# Values estimated by a neural network for possibly hypothetical materials

Formula, Symmetry, Method, Imaginary part of the dielectric constant due to interband transitions at 0.5 eV
Ni8CuSi2, C2/m, ML-DFT (r2SCAN), 99
YLaGe3, P63/mmc, ML-DFT (r2SCAN), 35.5
Au4Pt2Sn2B, "I4/mmm, No. 139", ML-DFT (r2SCAN), 64
Pd5As3, "I-43m, No. 217", ML-DFT (r2SCAN), 81
Ti5Si2N8, R-3m, ML-DFT (r2SCAN), 19.6
Zn2YIr9, "R-3m, No. 166", ML-DFT (r2SCAN), 124
Ba2CaAu4Al3, "P-4m2, No. 115", ML-DFT (r2SCAN), 75
Pt5Ru2Sn, "Pbam, No. 55", ML-DFT (r2SCAN), 142
Sc3Zn8, "Immm, No. 71", ML-DFT (r2SCAN), 71
Ti2In3Cu, "P-3m1, No. 164", ML-DFT (r2SCAN), 49
Ba5Li4Ag6B5S20, "I-42m, No. 121", ML-DFT (r2SCAN), 12.4
V2Mo3Cr4, "P-3m1, No. 164", ML-DFT (r2SCAN), 64
Ta16Mn3FeAu4, "Fddd, No. 70", ML-DFT (r2SCAN), 99
BaCa2Ni2, Pnnm, ML-DFT (r2SCAN), 51
YNi3Si2, "P6/mmm, No. 191", ML-DFT (r2SCAN), 53
CaAuCo, Imm2, ML-DFT (r2SCAN), 38.5
Er3Ta2Zn3Ir5W5, "P-4m2, No. 115", ML-DFT (r2SCAN), 47
Zn2Ga4Ge, R-3m, ML-DFT (r2SCAN), 207
Ca6PdAu5, "Cmmm, No. 65", ML-DFT (r2SCAN), 7.7
FeCo3P2, "P21/m, No. 11", ML-DFT (r2SCAN), 40.0
Sc4MgRh3, "P4/mmm, No. 123", ML-DFT (r2SCAN), 77
Sc3RuAg2, Cmmm, ML-DFT (r2SCAN), 56
Cu4Mg2Zn3, "C2/m, No. 12", ML-DFT (r2SCAN), 62
Ca2LaAl, "P4mm, No. 99", ML-DFT (r2SCAN), 62
La2ScGa2, "P312, No. 149", ML-DFT (r2SCAN), 52
Ta2Fe2CuNi2Ru2, "P-3m1, No. 164", ML-DFT (r2SCAN), 74
Hf6Zr4TaC10, "Pc, No. 7", ML-DFT (r2SCAN), 24.3
Sr3CuZn2, "Cmmm, No. 65", ML-DFT (r2SCAN), 64
NdSe, "Pm-3m, No. 221", ML-r²SCAN+rVV10, 13.8
Ca6Mg2SN, "Fm-3m, No. 225", ML-r²SCAN+rVV10, 14.0
Sc2Pd3Au3, "Pmmm, No. 47", ML-DFT (r2SCAN), 27.3
La4As2Br5, Immm, ML-r²SCAN+rVV10, 1.39